Learned estimates of DFT results for known or invented materials.

We ran ML-hybrid DFT (HSE06) on a silicon self-interstitial (Si(i)) in Ba2SiTe4 (P21/m, No. 11) (remark: further charges may be stable) and found that its E(−1/0) - E_VBM is 1.3 eV.

We ran ML-r2SCAN with HSE06 band edges on a potassium-for-barium substitution (K(Ba)) in BaSeO4 (Pnma, No. 62) (remark: further charges may be stable) and found that its E(−1/0) - E_VBM is 1.6 eV.